# Machine-learning estimates for real and hypothetical materials

| compound | symmetry | method | heat of formation [eV/atom] |
|---|---|---|---|
| NbNi2Zn | Immm, #71 | ML-r2SCAN | -0.2 |